P-62m Pd2Si(11-21) on Im-3 IrSb3(110) was studied in ML-r²SCAN+rVV10 with HSE06 band edges (remark: this method failed a lab check), where its Ec − EF at the interface equals 0.79 eV. Within ML-r²SCAN+rVV10 with HSE06 band edges, P6422 TaSi2(10-10) on P42/mbc SeO2(100) (remark: this method failed a lab check) is found to have an Ec − EF at the interface of 2.01 eV. Within ML-r²SCAN+rVV10 with HSE06 band edges, the P6_3/mmc Ti(0001)/Fm-3m Cs2PbCl6(110) interface (remark: this method failed a lab check) is found to have an Ec − EF at the interface of -0.17 eV. Within ML-r²SCAN+rVV10 with HSE06 band edges, the I4/mmm WSi2(001)/F-43m AlP(111)A interface (remark: this method failed a lab check) is found to have an Ec − EF at the interface of 0.79 eV. Within ML-r²SCAN+rVV10 with HSE06 band edges, the P4/mmm TiAl(110)/Pbca HfO2(011) interface (remark: this method failed a lab check) is found to have an Ec − EF at the interface of 1.57 eV. the P6_3/mmc Be(0001)/Fm-3m KCl(100) interface was studied in ML-r²SCAN+rVV10 with HSE06 band edges (remark: this method failed a lab check), where its Ec − EF at the interface equals 4.37 eV. Within ML-r²SCAN+rVV10 with HSE06 band edges, the Pbcn FeAl3Si2(001)/Fd-3m Lu2Ti2O7(100) interface (remark: this method failed a lab check) is found to have an Ec − EF at the interface of 0.42 eV. the P-3m1 PtSe2(0001)/F-43m BP(111)B interface, lattice match 2 was studied in ML-r²SCAN+rVV10 with HSE06 band edges (remark: this method failed a lab check), where its Ec − EF at the interface equals 1.22 eV. Fm-3m Ag(110) on R-3m B6O(10-11) was studied in ML-r²SCAN+rVV10 with HSE06 band edges (remark: this method failed a lab check), where its Ec − EF at the interface equals 1.65 eV. Within ML-r²SCAN+rVV10 with HSE06 band edges, the P-3m1 PtSe2(0001)/F-43m GaP(110) interface (remark: this method failed a lab check) is found to have an Ec − EF at the interface of 1.34 eV. Within ML-r²SCAN+rVV10 with HSE06 band edges, the P6_222 NbGe2(0001)/P6_3/mmc SrAgP(0001) interface (remark: this method failed a lab check) is found to have an Ec − EF at the interface of 0.99 eV. Pm-3m YMg(100) on P-3m1 SnSe2(0001) was studied in ML-r²SCAN+rVV10 with HSE06 band edges (remark: this method failed a lab check), where its Ec − EF at the interface equals 0.14 eV.